monolayer MoS$_{2}$ supported on Pd(100) / ML-r2SCAN+rVV10 with HSE06 band edges (remark: this method failed a lab check) / electron barrier 0.94 eV
film of ZrNi on BP(001) / ML-r2SCAN / interface energy 0.38 J/m²
Li$_{2}$P$_{6}$Pd$_{3}$W$_{3}$O$_{32}$ [P-1, #2] / ML-r2SCAN+U / electron effective mass 4.2 m_e
glassy tellurium oxynitride (N/(N+O) = 0.4) / ML-HSE06 (remark: a learned potential made the glass) / estimated gap with tail states 2.45 eV
GaScS$_{3}$ [Cmc2$_{1}$, #36], antisite S on the Sc sublattice (SSc) / ML-r2SCAN+rVV10 with HSE06 band edges (remark: further charges may be stable) / transition level above valence band (0/-1) 1.17 eV
Ca3Al2Ge3O12 [I41/acd] / ML-r2SCAN / shear modulus 90 GPa
LiKNH [Pnma, #62] / ML-r2SCAN / electron effective mass 0.42 m_e
Hf$_{2}$GeC$_{2}$ [I4/mmm, #139] / ML-r2SCAN / formation energy -0.63 eV/atom
monolayer BiOCl supported on Au(110) / ML-r2SCAN+rVV10 / unrelaxed work of separation 0.44 J/m²
K$_{2}$HgSe$_{2}$O$_{6}$ [R-3m, #166], (0001) slab / ML-r2SCAN+U / surface energy 0.22 J/m2
La(001) on a CoSi$_{2}$(111) (fluorite type) substrate / ML-r2SCAN+rVV10 (remark: this method failed a lab check) / work of separation 3.41 J/m²
Mg$_{2}$SrSe$_{3}$ [P-3m1, #164], Se monovacancy (VSe) / ML-r2SCAN with HSE06 band edges (remark: further charges may be stable) / transition level above valence band (+1/0) 2.33 eV
Be$_{3}$Ni$_{2}$B [P6$_{3}$/mmc, #194] / ML-PBEsol / resistivity at 300 K 12.9 μΩ cm
Al$_{3}$Sc(111) on a GeO$_{2}$(101) (rutile structure) substrate / ML-r2SCAN+rVV10 with HSE06 band edges / electron barrier 0.29 eV
Li$_{2}$GeF$_{6}$ [P321, #150], (10-12) slab / ML-r2SCAN / surface energy 0.45 J/m2
glassy Mg$_{0.52}$B$_{0.48}$O$_{1.24}$ / ML-r2SCAN+rVV10 (remark: a learned potential made the glass) / Young's modulus 90 GPa